Surrogate-model predictions

| Crystal | Method | Remark | Work of separation [J/m²] |
|---|---|---|---|
| NiSb2 (010)/TaB (010) interface | ML-r2SCAN+rVV10 | - | 3.12 |
| P-421m BaTe3(100) on P-1 Bi4O7(010) | ML-r2SCAN+rVV10 | - | 0.33 |
| Ru (0001)/Ta2Si (112) interface | ML-r2SCAN+rVV10 | - | 5.16 |
| LaNi2 (111)/CdF2 (111) interface | ML-r2SCAN+rVV10 | this method failed a lab check: work of separation | 1.78 |
| Fm-3m Pt(100) on I41/amd Mo2N(100) | ML-r2SCAN+rVV10 | - | 4.29 |
| LaMg (100)/NiSi (011) interface | ML-r2SCAN+rVV10 | - | 2.92 |
| Im-3m Na(110) on P-3m1 SrMg2N2(10-11) | ML-r2SCAN+rVV10 | this method failed a lab check: work of separation | 0.44 |
| Fm-3m NdTe(100) on Fm-3m SrF2(110) | ML-r2SCAN+rVV10 | this method failed a lab check: work of separation | 0.41 |